Estimates from a network trained on simulations for real and hypothetical materials (not calculations).

When cubic LaRh2(100)/orthorhombic Ca2Sn(001) is calculated with ML-r2SCAN+rVV10 with HSE06 band edges (remark: this method failed a lab check), the n-type barrier height is 0.6 eV.

When Sr vacancy in Sr2ZnSb2 (space group Ibam) (in the growth that favours it most) is calculated with ML-r2SCAN+rVV10 with HSE06 band edges (remark: further charges may be stable), the formation energy with the Fermi level at midgap is 1.1 eV.

When amorphous SiO2/HfO2 with an oxide layer of 50% Ce and 50% Ti is calculated with ML-r2SCAN (remark: a learned potential made the glass; this method failed a lab check; the HfO2 is largely crystalline), the change in threshold voltage is -0.39 V.

When Al substituting for C (AlC) in C1 Si1 (space group P3m1, trigonal) is calculated with ML-DD-RSH-CAM (remark: further charges may be stable), the charge-state transition level (+/0) referenced to the VBM is 1.5 eV.

We ran ML-r2SCAN+rVV10 with HSE06 band edges on cubic MgPd(111)/rhombohedral ZrCl2(0001) (remark: this method failed a lab check) and found that its n-type barrier height is 0.7 eV.

When 1L PtTe2 on a Re(0001) electrode is calculated with ML-r2SCAN+rVV10, the work of separation without relaxation is 1.7 J/m2.

We ran ML-r2SCAN+rVV10 on a-HfO2-Al2O3-SiO2 (23.5 mol% Al2O3 and 23.5 mol% SiO2, balance HfO2) (remark: a learned potential made the glass) and found that its mass density (ρ) is 6.0 g/cm3.

We ran ML-PBEsol + SOC on Li2CuSn (space group F-43m) and found that its electron-phonon resistivity at 300 K is 8 uOhm cm.